ML-r2SCAN shifted to the HSE06 gap predicts that monoclinic Na2Ir2NpS6 (C2/m, monoclinic) has a Δn (long-wavelength limit) of 0.47.